- MgMn3Si8O22 in P4/ncc: ML-HSE06 optical permittivity ε$_{opt}$ 2.81